{"formula": "Ba3Y2Hf2Si16N28", "sg": "Pm", "xc": "ML-r2SCAN", "predicted band gap [eV]": 3.2}
{"formula": "SrPd5Au7", "sg": "Imm2", "xc": "ML-r2SCAN", "predicted band gap [eV]": 0.0}
{"formula": "BaSr2V14Ag2Sn2", "sg": "P-6m2", "xc": "ML-r2SCAN", "predicted band gap [eV]": 0.0}
{"formula": "Pr3ScO6", "sg": "R-3", "xc": "ML-r²SCAN+rVV10", "remark": "4f levels left out", "predicted band gap [eV]": 4.6}
{"formula": "WSb2O6", "sg": "C2/c", "xc": "ML-r2SCAN", "predicted band gap [eV]": 2.2}
{"formula": "Ta2NiB", "sg": "Amm2", "xc": "ML-r2SCAN", "predicted band gap [eV]": 0.0}
{"formula": "YNdO3", "sg": "R3c", "xc": "ML-r2SCAN", "remark": "4f levels left out", "predicted band gap [eV]": 4.9}
{"formula": "Sc2GaBSe4", "sg": "P-1", "xc": "ML-r²SCAN+rVV10", "predicted band gap [eV]": 0.5}